{"compound": "triclinic C13H11NO4", "space_group": "#2", "method": "ML-r²SCAN+rVV10", "vibrational free energy (600 K) [meV/atom]": 141}
{"compound": "rhombohedral P2SeS2", "space_group": "#166", "method": "ML-r²SCAN+rVV10", "vibrational free energy (600 K) [meV/atom]": -127}
{"compound": "cubic SrAl3", "space_group": "#221", "method": "ML-DFT-r2SCAN", "vibrational free energy (600 K) [meV/atom]": -145}
{"compound": "SrAl4Ta2O12", "space_group": "I4/m", "method": "ML-DFT-r2SCAN", "vibrational free energy (600 K) [meV/atom]": -12}